# Surrogate-model predictions for materials that may not exist (not first-principles results)

With ML-r²SCAN+rVV10, we obtain for tetragonal Ba₂OTe(001) covered by hexagonal Co(101̄0) (remark: this method failed a lab check) a work of separation of 1.0 J/m².
Calculations on InSe(0001) [P6̄m2] covered by perovskite Ti₃AlC(100) with ML-r²SCAN+rVV10 (remark: this method failed a lab check) yield a work of separation of 1.3 J/m².
With ML-r²SCAN+rVV10, we obtain for cubic TaN(100) covered by TiSi₂(111) [Fddd] (remark: this method failed a lab check) a work of separation of 1.9 J/m².
With ML-r²SCAN+rVV10, we obtain for Fm-3m Al(100) on P42/mbc PdSe(001) (remark: this method failed a lab check) a work of separation of 2.1 J/m².
With ML-r²SCAN+rVV10, we obtain for tetragonal NaMgAs(101) covered by orthorhombic RuAs₂(010) (remark: this method failed a lab check) a work of separation of 0.7 J/m².
With ML-r²SCAN+rVV10, we obtain for hexagonal Sc₂O₂S(0001) covered by tetragonal BiOI(001) (remark: this method failed a lab check) a work of separation of 0.3 J/m².
Calculations on tetragonal Pb₂ZrTiO₆(110) [perovskite (100)] covered by cubic Cu₃NbSe₄(100) with ML-r²SCAN+rVV10 (remark: this method failed a lab check) yield a work of separation of 0.9 J/m².
Calculations on cubic Gd₂O₃(110) covered by WC-type MoP(101̄0) with ML-r²SCAN+rVV10 (remark: this method failed a lab check) yield a work of separation of 1.2 J/m².
With ML-r²SCAN+rVV10, we obtain for Pm-3m HfRu(110) on Pmc21 AlInN2(010) [wurtzite (10-10)] (remark: this method failed a lab check) a work of separation of 3.2 J/m².
With ML-r²SCAN+rVV10, we obtain for fcc Pt(111) covered by cubic YB₁₂(111) (remark: this method failed a lab check) a work of separation of 5.3 J/m².
With ML-r²SCAN+rVV10, we obtain for R-3m AgInO2(01-12) on R-3m KPrO2(10-14) (remark: this method failed a lab check) a work of separation of 1.0 J/m².
Calculations on monoclinic HfSe₃(001) covered by orthorhombic PtSi(101) with ML-r²SCAN+rVV10 (remark: this method failed a lab check) yield a work of separation of 0.8 J/m².